Machine-learning estimates, not calculations

Formula & Functional & Remark & Work of separation [J m-2] \\
\hline
trigonal Sm$_{2}$O$_{2}$Se(01$\bar{1}$1)/trigonal CaZn$_{2}$P$_{2}$(10$\bar{1}$1) junction & surrogate r²SCAN+rVV10 & - & 1.06 \\
tungsten carbide-type MoC(10$\bar{1}$0) with a Pt$_{3}$Sn(111) overlayer & surrogate r²SCAN+rVV10 & this method has passed no lab check, and failed one on pairs that react & 3.19 \\